Estimated by a model fitted to DFT

zircon-type HfSiO4, (Cl_{i}–Mn_{i}) defect complex by ML-estimated HSE (remark: shallow levels aren't counted) => transition level above valence band (+3/+2) 2.13 eV
BN (space group F-43m, No. 216), (As_{B}–H_{i}) defect complex by surrogate HSE (remark: shallow levels aren't counted) => transition level above valence band (0/-1) 4.75 eV
wurtzite AlN (space group P63mc), Lu on Al's site next to S on N's site by surrogate HSE (remark: shallow levels aren't counted) => transition level above valence band (+1/0) 5 eV
4H-SiC (space group P63mc, No. 186), (N_{C}–W_{Si}) defect complex by ML-estimated HSE (remark: shallow levels aren't counted) => transition level above valence band (0/-1) 2.97 eV
rutile (TiO2), (Ge_{Ti}–Mn_{Ti}) defect complex by estimated HSE (remark: shallow levels aren't counted) => transition level above valence band (+1/0) 0.83 eV
α-Al2O3, (Se_{O}–V_{Al}) defect complex by ML-HSE (remark: shallow levels aren't counted) => transition level above valence band (-2/-3) 3.57 eV
cubic BAs (space group F-43m), vacancy of B next to interstitial O by surrogate HSE (remark: shallow levels aren't counted) => transition level above valence band (-1/-2) 1.53 eV
zinc-blende CdTe (space group F-43m), Zn on Cd's site next to interstitial vanadium (V, which isn't a vacancy) by surrogate HSE (remark: shallow levels aren't counted) => transition level above valence band (+1/0) 1.5 eV
low quartz (SiO2), (Ge_{Si}–Li_{i}) defect complex by ML-predicted HSE (remark: shallow levels aren't counted) => transition level above valence band (+1/-1) 5.45 eV
hexagonal La2O3, (C_{O}–V_{La}) defect complex by estimated HSE (remark: shallow levels aren't counted) => transition level above valence band (+5/+3) 0.96 eV
monoclinic Ga2O3, (C_{O}–Cu_{i}) defect complex by ML-estimated HSE (remark: shallow levels aren't counted) => transition level above valence band (+3/+2) 1.9 eV
wurtzite ZnO (space group P63mc, No. 186), (Ge_{Zn}–S_{O}) defect complex by ML-HSE (remark: shallow levels aren't counted) => transition level above valence band (+1/0) 2.37 eV
alpha-quartz GeO2 (space group P3121, No. 152), (Be_{Ge}–Na_{Ge}) defect complex by ML-HSE (remark: shallow levels aren't counted) => transition level above valence band (-2/-3) 3.73 eV
β-Si3N4 (space group P63/m, No. 176), (Fe_{Si}–O_{N}) defect complex by ML-predicted HSE (remark: shallow levels aren't counted) => transition level above valence band (+1/0) 0.29 eV
sinoite (Si2N2O), (Te_{O}–F_{i}) defect complex by ML-estimated HSE (remark: shallow levels aren't counted) => transition level above valence band (-1/-3) 6.15 eV
2H-WS2, (Hf_{W}–Ti_{W}) defect complex by ML-HSE (remark: shallow levels aren't counted) => transition level above valence band (-2/-3) 1.31 eV
zinc-blende SiGe, (N_{i}–Na_{i}) defect complex, ordered arrangement of the alloy atoms by ML-estimated HSE (remark: shallow levels aren't counted) => transition level above valence band (+1/0) 0.09 eV
bixbyite In2O3, (Lu_{In}–Ni_{In}) defect complex by surrogate HSE (remark: shallow levels aren't counted) => transition level above valence band (+1/0) 0.82 eV
wurtzite GaN (space group P63mc), W on Ga's site next to interstitial Ga by ML-predicted HSE (remark: shallow levels aren't counted) => transition level above valence band (+2/+1) 2.13 eV
monoclinic HfO2, (C_{Hf}–H_{i}) defect complex by ML-estimated HSE (remark: shallow levels aren't counted) => transition level above valence band (-1/-3) 4.71 eV
Si-I, (Cr_{i}–H_{i}) defect complex by ML-estimated HSE (remark: shallow levels aren't counted) => transition level above valence band (+1/0) 0.24 eV
tetragonal SrTiO3 (space group I4/mcm), Al on Ti's site next to S on O's site by estimated HSE (remark: shallow levels aren't counted) => transition level above valence band (+1/-1) 1.67 eV
C (space group Fd-3m, No. 227), (B_{C}–V_{C}) defect complex by estimated HSE (remark: shallow levels aren't counted) => transition level above valence band (-1/-2) 3.28 eV
ceria (CeO2) (space group Fm-3m), B on Ce's site next to N on O's site by ML-estimated HSE (remark: shallow levels aren't counted) => transition level above valence band (+2/-2) 2.16 eV